Estimated by a model fitted to DFT

compound	space group	case	functional	migration barrier [eV]
bixbyite scandium(III) oxide	Ia-3	vacancy-mediated lutetium diffusion on the scandium sublattice, q = -3	ML-predicted hybrid DFT (HSE06)	2.97